These calculated values have been blurred a little, so none is exact.

For a system consisting of a substitutional Al impurity at the Hf site complexed with an O vacancy (Al_Hf–V_O) in monoclinic HfO2 (P21/c), the approximate PBE0 transition level above valence band (+1/0) is 5.13 eV.
Q: What is the approximate DFT-r2SCAN top of the highest hop in which the guest moves for Au migration by the vacancy mechanism in W (Im-3m, bcc, on W's site, paired with a vacancy of W)? A: 1.1 eV.
The short answer is that the approximate PBE0 binding energy (positive if they attract) (F_O(+1) + Hf_Ge(0) → F_O–Hf_Ge(+1)) for a substitutional F impurity at the O site complexed with a substitutional Hf impurity at the Ge site (F_O–Hf_Ge) in alpha-quartz GeO2 (P3121) is 0.52 eV.
The approximate DFT-r2SCAN segregation energy (from the interior of Ge) for substitutional Se on Ge or Si sites at the Ge/Si(001) interface (at a coverage of 0.84 × 10¹⁴ atoms cm⁻²) is about -0.14 eV.
Modelling a substitutional In impurity at the Ga site complexed with a substitutional Sc impurity at the Ga site (In_Ga–Sc_Ga) in GaN with approximate DFT-HSE06, one finds that the binding energy (positive if they attract) (between neutral defects) is about 0.2 eV.
Result for the ZnGa2O4(100)/Pb2OClF(010) interface, approximate r2SCAN+rVV10 with HSE06 band edges level, valence offset (film less substrate): about -2.18 eV.
Approximate DFT-r2SCAN predicts the upper bound on the migration barrier (in all three dimensions) for Zn interstitial migration in rhombohedral TaLiO3 (charge state +2) to be 2.5 eV.
System: Zn substituting for Al or Ga at the AlAs/GaAs(001) interface (at a coverage of 1.56 × 10¹⁴ atoms cm⁻²); functional: approximate DFT-HSE06; segregation energy (from the interior of AlAs): about -0.14 eV.
